Compound & Space group & Theory & Remark & Result \\
\hline
C15 NdPt2(100)/tetragonal AlInAs2(001) [zincblende (100)] interface & - & ML-r²SCAN+rVV10 with HSE06 band edges & this method failed a lab check; 4f levels left out & φBn 0.51 eV \\
CoAgPO4 & I-4 & ML-r²SCAN+U and HSE06 & - & low-frequency dielectric constant 7.0 \\